{"formula": "N in the Pd matrix (T = 550 K)", "xc": "ML-r²SCAN", "Gibbs energy of GB segregation [eV]": -0.4}
{"formula": "C36H34N2NiO6", "sg": "P-1", "xc": "ML-r²SCAN", "effective mass of holes [mₑ]": 15}
{"formula": "amorphous Lu27Sb29Te26P18", "xc": "ML-r²SCAN with HSE06's shift", "remark": "a learned potential made the glass; this method failed a lab check", "predicted Tauc gap energy E_T [eV]": 1.1}
{"formula": "β-In0.25Ga1.75O3/β-Al0.25In0.25Ga1.5O3 on β-Al0.25Ga1.75O3(−201)", "xc": "an ML model of a dielectric-dependent hybrid + spin-orbit coupling", "remark": "this method failed a lab check", "barrier height for electrons going from β-In0.25Ga1.75O3 to β-Al0.25In0.25Ga1.5O3 [eV]": 0.2}